formula & symmetry & case & method & lattice thermal conductivity [W/(m K)] \\
\hline
Ca₃(BO₃)As & No. 194 & calculated at 300 K & ML-r²SCAN & 3.19 \\